# Estimates from a network trained on simulations for known or invented materials (not simulated directly)

formula, symmetry, system, method, result
BiH9C8O9, No. 217, (110)-oriented surface, ML-r2SCAN+rVV10, surface energy 0.22 J/m²
Ca3In2As4, No. 58, "migration of the calcium vacancy, ion charge: 2, path: the easiest", ML-HSE06 on a learned potential's paths, migration barrier 0.85 eV